La3BiSn4O14 [R-3m] by ML-r2SCAN meta-GGA (remark: without LO-TO splitting) => top zone-centre optical mode 693 cm⁻¹
SnSc3 [Pm-3m] by ML-r2SCAN meta-GGA (remark: without LO-TO splitting) => top zone-centre optical mode 231 cm⁻¹
Bi2Ge3O9 [P63/m] by ML-HSE06 hybrid DFT (remark: without LO-TO splitting) => top zone-centre optical mode 909 cm⁻¹
Sr2Lu2O5 [Pbam] by ML-r2SCAN meta-GGA (remark: without LO-TO splitting) => top zone-centre optical mode 644 cm⁻¹
SnMgSe2 [Cm] by ML-r²SCAN+rVV10 (remark: without LO-TO splitting) => top zone-centre optical mode 275 cm⁻¹
AlGa2InO6 [P-1] by ML-r2SCAN meta-GGA (remark: without LO-TO splitting) => top zone-centre optical mode 778 cm⁻¹
AsTeSe2 [Fm-3] by ML-r2SCAN meta-GGA (remark: without LO-TO splitting) => top zone-centre optical mode 222 cm⁻¹
MoScCa2O6 [P21/c] by ML-r²SCAN+U (remark: without LO-TO splitting) => top zone-centre optical mode 787 cm⁻¹
Ag2CdSnSeS3 [Cm] by ML-r²SCAN+rVV10 (remark: without LO-TO splitting) => top zone-centre optical mode 340 cm⁻¹
LiAlN4H8 [P21/c] by ML-r2SCAN meta-GGA (remark: without LO-TO splitting) => top zone-centre optical mode 3659 cm⁻¹
VRuO4 [I41md] by ML-PBEsol+U (remark: without LO-TO splitting) => top zone-centre optical mode 760 cm⁻¹
LiBC [P63/mmc] by ML-r2SCAN meta-GGA (remark: without LO-TO splitting) => top zone-centre optical mode 1218 cm⁻¹
NiNaRbP2 [Cmcm] by ML-r2SCAN meta-GGA (remark: without LO-TO splitting) => top zone-centre optical mode 487 cm⁻¹
Nb2Mn4O9 [P-3c1] by ML-r²SCAN+U (remark: without LO-TO splitting) => top zone-centre optical mode 751 cm⁻¹
RuTiMg4O8 [Cmmm] by ML-r2SCAN meta-GGA (remark: without LO-TO splitting) => top zone-centre optical mode 745 cm⁻¹
PuMnKCl6 [P-31c] by ML-r²SCAN+U+rVV10 (remark: without LO-TO splitting) => top zone-centre optical mode 269 cm⁻¹
Ca9Si2GeO15 [R3m] by ML-r2SCAN meta-GGA (remark: without LO-TO splitting) => top zone-centre optical mode 953 cm⁻¹
Co5La9Ac6O30 [C2/m] by ML-r²SCAN+U (remark: without LO-TO splitting) => top zone-centre optical mode 672 cm⁻¹
scotlandite (PbSO3) by ML-r²SCAN+rVV10 (remark: without LO-TO splitting) => top zone-centre optical mode 992 cm⁻¹
Ga2Ca3AsP3 [Pc] by ML-HSEsol (remark: without LO-TO splitting) => top zone-centre optical mode 351 cm⁻¹
In7CrMn8P8O8 [Pmc21] by ML-r²SCAN+U (remark: without LO-TO splitting) => top zone-centre optical mode 546 cm⁻¹
FeVO4 [C2/m] by ML-r²SCAN+U (remark: without LO-TO splitting) => top zone-centre optical mode 927 cm⁻¹
Sc13MgN8O3 [Immm] by ML-r2SCAN meta-GGA (remark: without LO-TO splitting) => top zone-centre optical mode 588 cm⁻¹
Ba2Co(LaO3)2 [R-3m] by ML-r²SCAN+U (remark: without LO-TO splitting) => top zone-centre optical mode 567 cm⁻¹
Hf(Te2)5 [P4/mcc] by ML-DFT (PBEsol) (remark: without LO-TO splitting) => top zone-centre optical mode 171 cm⁻¹
Bi2InLuNa2Ba6Se7 [Cmc21] by ML-r²SCAN+rVV10 (remark: without LO-TO splitting) => top zone-centre optical mode 213 cm⁻¹
RaGe2F6 [C2/c] by ML-r2SCAN meta-GGA (remark: without LO-TO splitting) => top zone-centre optical mode 546 cm⁻¹
AlBi3Se6 [P21/m] by ML-r²SCAN+rVV10 (remark: without LO-TO splitting) => top zone-centre optical mode 345 cm⁻¹
Si4BiMo4Pd3 [P-1] by ML-r2SCAN meta-GGA (remark: without LO-TO splitting) => top zone-centre optical mode 412 cm⁻¹
Ga2SrBa3Sb2O12 [P-1] by ML-r2SCAN meta-GGA (remark: without LO-TO splitting) => top zone-centre optical mode 763 cm⁻¹
K2YBiO6 [P42/m] by ML-r²SCANh (remark: without LO-TO splitting) => top zone-centre optical mode 759 cm⁻¹
SrH2Se2O6 [P21/c] by ML-r2SCAN meta-GGA (remark: without LO-TO splitting) => top zone-centre optical mode 3166 cm⁻¹